These calculated values have been blurred a little, so none is exact.

Entry for orthorhombic Mg2SiO4(100) with a TaN(10-10) (P-6m2) overlayer (remark: this method failed a lab check: work of separation): approximate r²SCAN+rVV10 work of separation = 1.3 J/m².
The approximate r²SCAN functional places the metastable transition level above valence band (0/-1) for Si on Al's site next to a vacancy of Al in rhombohedral LaAlO3 (R-3c) (remark: the host may rearrange around Si_Al–v_Al(0)) at 0.37 eV.
Our approximate HSE06 estimate of the transition level below conduction band (+5/+3) for a pair made of Y replacing Hf and C replacing O in monoclinic HfO2 (P21/c) (remark: C_O–Y_Hf(+5) has rearranged away from the named sites; C_O–Y_Hf(+5) may not be converged) is about 3.46 eV.
Evaluating the metastable transition level above valence band (-2/-3) for P replacing Si in β-N4Si3 (remark: some electrons of P_Si(-3) may be the host's own) with approximate r²SCAN gives about 3.72 eV.
Density functional theory with approximate r²SCAN puts the binding energy (positive if they attract) (Be_Al(0) + Ga_Al(0) → Be_Al–Ga_Al(0)) for Be on Al's site next to Ga on Al's site in wurtzite AlN (P63mc) at about -0.22 eV.
The predicted valence band offset (In0.5Al0.5As less In0.5Ga0.5As) for the In0.5Al0.5As/In0.5Ga0.5As(001) interface, using approximate r²SCAN, is 0.03 eV.
Based on approximate r²SCAN+rVV10 with HSE06 band edges, the conduction offset (film less substrate) for I-42d ZnSnAs2(100) on Fm-3m Ba2MgWO6(100) is estimated at about -0.72 eV.
